Q: What does ML-r²SCAN give for Ga15Zn3Mg8 in Cmce?
A: The heat of formation is -0.09 eV/atom.

Task: estimate the ML-r²SCAN result for ScY3Ra2C4O14 in P-1.
Answer: me* 4.6 m₀

Q: What does ML-r²SCAN give for the (101) surface of ScCrRu2C in P4/mmm?
A: The surface formation energy is 2.37 J/m².

Q: What does an ML model of a learned potential give for a-Al13Ge38As26Te23?
A: The mass per unit volume is 4.88 g cm⁻³.